Estimates for ideal, clean interfaces

Crystal & Functional & Interfacial work of separation [J/m²] \\
\hline
cubic BP(100)/orthorhombic GeSe(100) interface & ML-r2SCAN+rVV10 & 1.64 \\